Machine-learning estimates, not calculations

estimated r²SCAN+rVV10 predicts that TaP(001)/PdSb2(100) has a separation work of 3.25 J/m^2.

estimated r²SCAN+rVV10 gives Dy(10-11)/CaTe(100) (remark: this method failed a lab check: work of separation) a separation work of 0.93 J/m^2.

estimated r²SCAN+rVV10 predicts that tetragonal GeO2(100)/ScTaO4(110) has a separation work of 1.51 J/m^2.

estimated r²SCAN+rVV10 predicts that PrB6(111)/NaBr(100) (remark: this method failed a lab check: work of separation) has a separation work of 0.34 J/m^2.

estimated r²SCAN+rVV10 gives YGe(001)/Re(10-10) a separation work of 3.05 J/m^2.

estimated r²SCAN+rVV10 gives R-3c Ni3C(01-12) on Cmc21 Si2N2O(010) (remark: this method failed a lab check: work of separation) a separation work of 2.62 J/m^2.

estimated r²SCAN+rVV10 gives Ru(0001)/Mo2GaC(10-10) a separation work of 2.89 J/m^2.

estimated r²SCAN+rVV10 gives the RuAl(110)/ScPO4(100) interface (remark: this method failed a lab check: a work of adhesion's change between two substrates) an ideal work of separation (W_sep) of 0.68 J/m^2.

estimated r²SCAN+rVV10 gives LaZn5(11-21)/CsCuO(100) (remark: this method failed a lab check: work of separation) a separation work of 0.85 J/m^2.

estimated r²SCAN+rVV10 gives SrPd2(111)/BaNiO3(10-10) (remark: this method failed a lab check: work of separation) a separation work of 2.03 J/m^2.

estimated r²SCAN+rVV10 gives Fm-3m LaMg3(110) on Fm-3m Al(110) a separation work of 1.82 J/m^2.

estimated r²SCAN+rVV10 predicts that Mo(110)/TiSi(001) has a separation work of 3.95 J/m^2.

estimated r²SCAN+rVV10 predicts that Ir4Si5(001)/Zr(10-11) has a separation work of 4.11 J/m^2.

estimated r²SCAN+rVV10 gives Te2O5(001)/GaF3(01-12) a separation work of 1.59 J/m^2.

estimated r²SCAN+rVV10 gives the Ni(001)/Sn-terminated SrSnO3(010) interface (remark: this method failed a lab check: a work of adhesion's change between two substrates) an ideal work of separation (W_sep) of 2.3 J/m^2.

estimated r²SCAN+rVV10 gives Ni2Si(001)/TiSi(110) a separation work of 3.88 J/m^2.

estimated r²SCAN+rVV10 predicts that TaB(111)/RuSb2(110) (remark: this method failed a lab check: work of separation) has a separation work of 2.06 J/m^2.

estimated r²SCAN+rVV10 gives P63/mmc Be(0001) on Pnnm RuAs2(010) (remark: this method failed a lab check: work of separation) a separation work of 2.16 J/m^2.

estimated r²SCAN+rVV10 gives Y5Si3(10-10)/GaSb(110) (remark: this method failed a lab check: work of separation) a separation work of 2 J/m^2.

estimated r²SCAN+rVV10 gives Imm2 Cu2SnTe3(010) on Fm-3m MgS(100) (remark: this method failed a lab check: work of separation) a separation work of 0.27 J/m^2.

estimated r²SCAN+rVV10 gives NiSi(001)/SrMg(100) a separation work of 2.32 J/m^2.

estimated r²SCAN+rVV10 predicts that Ir(100)/BiOCl(001) (remark: this method failed a lab check: work of separation) has a separation work of 0.88 J/m^2.

estimated r²SCAN+rVV10 gives P6/mmm SrPd5(0001) on C2/m TaTe2(20-1) a separation work of 1.74 J/m^2.

estimated r²SCAN+rVV10 gives YGe(111)/In(001) a separation work of 1.28 J/m^2.

estimated r²SCAN+rVV10 predicts that YCu5(0001)/hexagonal Co(0001) has a separation work of 3.67 J/m^2.

estimated r²SCAN+rVV10 gives I4/mcm W5Si3(100) on Fm-3m Pb(100) a separation work of 1.83 J/m^2.

estimated r²SCAN+rVV10 predicts that AlTaO4(010)/CsPbF3(110) has a separation work of 1.09 J/m^2.

estimated r²SCAN+rVV10 gives Im-3m W(110) on P-3m1 CaMg2N2(0001) (remark: this method failed a lab check: work of separation) a separation work of 1.31 J/m^2.

estimated r²SCAN+rVV10 predicts that TiO2(110) [P4_2/mnm]/NaO(10-10) has a separation work of 1.17 J/m^2.

estimated r²SCAN+rVV10 predicts that MgAu(110)/ZnGa2O4(110) (remark: this method failed a lab check: work of separation) has a separation work of 1.56 J/m^2.

estimated r²SCAN+rVV10 predicts that Nb4O5(100)/HfMo2(111) has a separation work of 4.19 J/m^2.

estimated r²SCAN+rVV10 predicts that YCu5(10-10)/InAs(110) (remark: this method failed a lab check: work of separation) has a separation work of 1.79 J/m^2.